Surrogate-model predictions for possibly hypothetical materials (not simulated directly)

[ML-r²SCAN+rVV10] Bi2 Cu1 La4 P1 [P2/m]: interband ε2 at 5 eV = 8.7